The numbers that follow are not calculations or measurements: all are machine-learned estimates of what the specified method would give. Some random noise has been added.

The ML-r2SCAN+rVV10 result for the relaxed interfacial work of separation of the Pt(001)-on-C54-type TiSi2(001) interface carrying 2.6e14 Si atoms per square centimetre (remark: this method has passed no lab check, and failed one on pairs that react) is 4.5 J/m².
With exchange and correlation described by ML-HSE06, the pair dissociation energy (energy needed to split the neutral pair into isolated neutral defects) for a pair of adjacent defects in silicon comprising the S_i defect and an extra Co atom between lattice sites is 1.0 eV.
Modelling an extra N atom between lattice sites directly beside Co occupying one Ge site in SiGe, ordered as zinc blende (the real alloy is random) with ML-HSE06, one finds that the complex binding energy (sum of the two neutral formation energies minus that of the neutral pair) is 1.20 eV.
Checked the ML-HSE06 pair dissociation energy (energy needed to split the neutral pair into isolated neutral defects) for a single W interstitial trapped at a vacant La site in LaAlO3 and got 10.2 eV.
ML-r2SCAN puts the separation energy per unit area (after relaxation, impurity kept on the side that minimizes the energy) for the Mo(110)/C-ended W2C(110) (ζ-Fe2N structure) interface with 11.3 H atoms per square nanometre (remark: not checked against measurements) at 2.3 J/m².
What does ML-r2SCAN+rVV10 give for the relaxed work of separation of TiAl(101) deposited over an amount of F equivalent to 3/4 ML on Al-ended Ti2AlN(0001) (211 MAX structure) (remark: this method has passed no lab check, and failed one on pairs that react)? 0.7 J/m².
Note that the ML-r2SCAN+rVV10 relaxed separation work for the Ru(0001)/Ti-ended PbTiO3(100) (tetragonal perovskite structure) junction incorporating S at an areal density of 3.1 nm^-2 (remark: this method failed a lab check: a work of adhesion's change between two substrates) is 0.5 J/m2.
In the case of Ag at an interstitial site immediately neighbouring one Sc atom in an interstitial position in bixbyite Sc2O3 (remark: all defects neutral), the pairwise binding energy from ML-HSE06 is about -0.6 eV.
With ML-HSE06, the defect binding energy (pair and separate parts all uncharged, positive means bound) for N at an interstitial site adjacent to vanadium substituting for Si in silicon is 2.41 eV.
